These calculated values have been blurred a little, so none is exact.

Property: segregation energy per point defect; system: a Σ5(310) iridium grain boundary with co-segregated interstitial boron (site 1) and interstitial carbon (site 2); approximate r2SCAN (Ansatz, relaxing) value: -1.8 eV.
With exchange and correlation described by approximate r2SCAN (VASP, on a learned potential's structure, mesh ang: 32), the segregation energy per point defect for a (10-13) grain boundary in Ru with C in hole 1 is -1.34 eV.
If approximate r2SCAN (VASP, on a learned potential's structure, cutoff ev: 450, mesh ang: 45) is used for a Σ19(331) grain boundary in Cu with S for its roomy atom, in a 2-fold cell, the resulting segregation energy per point defect is about -1.04 eV.
The approximate LDA (VASP, on a learned potential's structure) number for the segregation energy per point defect of a Σ5(310) boundary in Cu with interstitially co-segregated O (positions 1 and 2) and C (position 3) is -0.60 eV.
Result for the Σ7(123) GB of Rh doped interstitially with H at position 1 and S at position 3 and substitutionally with H at the spacious site and P at the tight site, approximate r2SCAN+rVV10 (VASP, on a learned potential's structure, coarse mesh) level, segregation energy per point defect: about -0.9 eV.
Here the segregation energy per point defect for the O-decorated Cu Σ5(210) grain boundary (2-fold cell, one O atom in interstitial void 1 and one in void 2) is given by approximate r2SCAN (VASP, on a learned potential's structure, mesh ang: 24) as about -0.92 eV.
For a system consisting of a Σ3(111) grain boundary in Mo with its tight atom taken out, the approximate r2SCAN meta-GGA segregation energy per point defect is -3.55 eV.
For reference, the approximate r2SCAN (VASP, on a learned potential's structure, cutoff ev: 450, mesh ang: 32) segregation energy per point defect for the S-doped Cu Σ17(223) grain boundary (spacious substitutional site) is -0.11 eV.
The approximate r2SCAN (VASP, on a learned potential's structure, cutoff ev: 450, mesh ang: 32, semicore: True) functional places the segregation energy per point defect for a Σ5(310) grain boundary in tungsten with carbon segregated to interstitial site 1 at about -2.6 eV.
The approximate r2SCAN (VASP, on a learned potential's structure, coarse mesh) functional places the segregation energy per point defect for a Σ13(320) rhodium grain boundary with Si substituted at the spacious site, P substituted at the compressed site and one S atom in interstitial void 1 at -0.99 eV.
If you need the segregation energy per point defect for a Σ27(552) grain boundary in Mo with S for its roomy atom and its tight atom taken out, approximate r2SCAN (Ansatz, relaxing) gives about -2.06 eV.
Question: For the Mo Σ5(310) GB with interstitial P (site 1) and substitutional Cl (large-volume site), what is the segregation energy per point defect in approximate r2SCAN meta-GGA? Answer: about -2.0 eV.
